# Output of a DFT surrogate for possibly hypothetical materials (not first-principles results)

Calculations on Nb(HF)(BF4)2F [P2_1/m, monoclinic] with ML-r²SCAN yield a net magnetic moment of 0.000 μB per atom. Calculations on Ru2CrAl [P4/mmm, tetragonal] with ML-r²SCAN yield a unscreened plasma energy of free electrons of 3.80 eV. Calculations on Ni6ZnMg5 [Cmmm] with ML-r²SCAN yield a reflectance (550 nm) of 57.1 %. Calculations on PbCuCrS3 [Pnma] with ML-r²SCAN and r²SCAN+rVV10 yield a refractive index of 3.48.